{"formula": "V3Ti2Bi3", "sg": "P63/mcm, hexagonal", "xc": "ML-r2SCAN+rVV10", "estimated E_g [eV]": 0.00}